These calculated values have been blurred a little, so none is exact

Within approximate HSE06, the C_O-V_O pair in HfZrO4 (Pc) (an ordered alloy) is found to have a +2/0 thermodynamic level below the CBM of 2.92 eV.